Estimated by a model fitted to DFT

- Th₃Sb₄(110) deposited on YPtSb(110): estimated r²SCAN+rVV10 ideal work of separation 1.72 J m-2
- PbF₂(110) deposited on CoO(100): estimated r²SCAN+rVV10 ideal work of separation 0.84 J m-2
- Pm-3m BaMoO3(111) on I-42d SiO2(101): estimated r²SCAN+rVV10 (remark: this method failed a lab check: work of separation) ideal work of separation 2.68 J m-2
- Pt(110) deposited on Bi₂O₂Te(103): estimated r²SCAN+rVV10 (remark: this method failed a lab check: work of separation) ideal work of separation 2.2 J m-2
- AlInP₂(100) [zincblende (110)] deposited on Dy₂O₂Te(103): estimated r²SCAN+rVV10 ideal work of separation 1.01 J m-2
- P63/mmc Ta3AlC2(0001) on Fm-3m Be2C(111): estimated r²SCAN+rVV10 (remark: this method failed a lab check: work of separation) ideal work of separation 4.55 J m-2
- K(110) deposited on Mo(111): estimated r²SCAN+rVV10 ideal work of separation 1.06 J m-2
- SnS(100) deposited on trigonal La₂O₃(01-11): estimated r²SCAN+rVV10 ideal work of separation 0.56 J m-2
- RbHoSe₂(11-20) deposited on CaCO₃(10-14): estimated r²SCAN+rVV10 ideal work of separation 0.61 J m-2
- BaNb₄O₆(001) deposited on AuSn(10-10): estimated r²SCAN+rVV10 ideal work of separation 0.91 J m-2
- Pt(001) deposited on N-terminated Ti₃AlN(111): estimated r²SCAN+rVV10 (remark: this method has passed no lab check, and failed one on pairs that react) ideal work of separation 4.73 J m-2
- Pm-3m TbMg(110) on Cmcm ScSi(010): estimated r²SCAN+rVV10 ideal work of separation 1.88 J m-2
- BaNb₄O₆(001) deposited on hexagonal YSi₂(11-20): estimated r²SCAN+rVV10 ideal work of separation 1.25 J m-2
- SnF₄(001) deposited on PtP₂(100): estimated r²SCAN+rVV10 ideal work of separation 0.67 J m-2
- YPt₂(110) deposited on Ta₃S₂(010): estimated r²SCAN+rVV10 ideal work of separation 1.48 J m-2
- ErMg(100) deposited on ZrTe(11-20): estimated r²SCAN+rVV10 ideal work of separation 2.04 J m-2
- Pm-3m Ti3AlC(100) on P-4m2 InGaP2(001) [zincblende (100)]: estimated r²SCAN+rVV10 (remark: this method failed a lab check: work of separation) ideal work of separation 2.76 J m-2
- Pt(001) deposited on zinc blende-structured SiC(110): estimated r²SCAN+rVV10 (remark: this method failed its lab check) ideal work of separation 3.95 J m-2
- Hf₅Al₃N(10-10) deposited on ScAl₃(110): estimated r²SCAN+rVV10 ideal work of separation 2.52 J m-2
- Fm-3m ErAs(100) on Cmmm Ta5B6(111): estimated r²SCAN+rVV10 ideal work of separation 2.31 J m-2
- t-ZrO₂(001) deposited on ZnGa₂S₄(100): estimated r²SCAN+rVV10 ideal work of separation 1.06 J m-2
- Ag(100) deposited on YCo₅(0001): estimated r²SCAN+rVV10 ideal work of separation 2.65 J m-2
- CuAu(101) deposited on Ti₃Ge(110): estimated r²SCAN+rVV10 ideal work of separation 2.9 J m-2
- VNi₃(001) deposited on TiIr₃(100): estimated r²SCAN+rVV10 ideal work of separation 5.93 J m-2
- RuB₂(110) deposited on SrIn₂O₄(001): estimated r²SCAN+rVV10 (remark: this method failed a lab check: work of separation) ideal work of separation 2.39 J m-2
- Mo₂N(101) deposited on CoPt(100): estimated r²SCAN+rVV10 ideal work of separation 4.66 J m-2
- P-421c Pd4S(001) on R-3c LaAlO3(10-14): estimated r²SCAN+rVV10 (remark: this method failed a lab check: work of separation) ideal work of separation 1.55 J m-2
- Fm-3m Fe3Si(111) on Pm-3m FeNi3(110): estimated r²SCAN+rVV10 ideal work of separation 5.38 J m-2
- Li₂AgSb(110) deposited on LiZnP(110): estimated r²SCAN+rVV10 ideal work of separation 0.69 J m-2
- Ta₄N₅(100) deposited on TiSi₂(010) [Fddd]: estimated r²SCAN+rVV10 ideal work of separation 2.63 J m-2
- Cmcm CaAg(001) on P21/c MoO2(010): estimated r²SCAN+rVV10 ideal work of separation 1.95 J m-2
- Ir(111) deposited on NbB(010): estimated r²SCAN+rVV10 (remark: this method has passed no lab check, and failed one on pairs that react) ideal work of separation 5.48 J m-2